| Crystal | Theory | Rigid work of separation [J/m²] |
|---|---|---|
| 1L WSe2 on a Nb2CS2 electrode | ML-r2SCAN+rVV10 | 0.36 |
| 1L HfSe2 on a Sn(100) electrode | ML-r2SCAN+rVV10 | 0.40 |
| 1L SnSe on a NbS2 electrode | ML-r2SCAN+rVV10 | 0.49 |
| 1L BiOCl on a Tl(0001) electrode | ML-r2SCAN+rVV10 | 0.33 |
| 1L MoSi2N4 on a Pt3Sn(111) electrode | ML-r2SCAN+rVV10 | 0.47 |
| monolayer antimonene on PdBi2 | ML-r2SCAN+rVV10 | 0.35 |
| 1L WSSe (Se side down) on a NiSi2(111) electrode | ML-r2SCAN+rVV10 | 0.36 |
| 1L HfSe2 on an Ir(110) electrode | ML-r2SCAN+rVV10 | 1.63 |
| monolayer h-BN on RuO2(110) | ML-r2SCAN+rVV10 | 0.42 |
| monolayer BiOI on 1T-TaS2 | ML-r2SCAN+rVV10 | 0.25 |
| 1L ZrNCl on a Re(0001) electrode | ML-r2SCAN+rVV10 | 0.45 |
| 1L PdSe2 on a PtTe electrode | ML-r2SCAN+rVV10 | 0.32 |
| 1L WS2 on a Mo(111) electrode | ML-r2SCAN+rVV10 | 1.58 |
| monolayer BiOI on As(0001) | ML-r2SCAN+rVV10 | 0.23 |
| monolayer BiOCl on Sc(0001) | ML-r2SCAN+rVV10 | 5.37 |
| 1L WSi2N4 on an Ag(100) electrode | ML-r2SCAN+rVV10 | 0.43 |
| 1L PtSe2 on an Au(110) electrode | ML-r2SCAN+rVV10 | 0.95 |
| 1L PtTe2 on a Pt(100) electrode | ML-r2SCAN+rVV10 | 2.09 |
| monolayer GaS on Ir(110) | ML-r2SCAN+rVV10 | 1.43 |
| 1L GeS on a PdBi2 electrode | ML-r2SCAN+rVV10 | 0.40 |
| monolayer WS2 on Tl(10-10) | ML-r2SCAN+rVV10 | 0.40 |
| 1L SnS2 on a Pb(100) electrode | ML-r2SCAN+rVV10 | 0.46 |
| monolayer phosphorene on NiTe2 | ML-r2SCAN+rVV10 | 0.34 |
| 1L PdS2 on an Ir(110) electrode | ML-r2SCAN+rVV10 | 2.65 |
| 1L GaTe on a Hf(10-10) electrode | ML-r2SCAN+rVV10 | 3.92 |
| monolayer PbI2 on RuAl(110) | ML-r2SCAN+rVV10 | 1.23 |
| 1L Bi2Te3 on a Zn(10-10) electrode | ML-r2SCAN+rVV10 | 0.42 |
| 1L MoSe2 on a Pd(100) electrode | ML-r2SCAN+rVV10 | 1.46 |
| 1L Sb2Te3 on a Rh(111) electrode | ML-r2SCAN+rVV10 | 2.00 |
| 1L MoS2 on a V(110) electrode | ML-r2SCAN+rVV10 | 2.55 |
| 1L PtSe2 on a VTe2 electrode | ML-r2SCAN+rVV10 | 0.29 |
| 1L MoSSe (S side down) on a Ti2CCl2 electrode | ML-r2SCAN+rVV10 | 0.30 |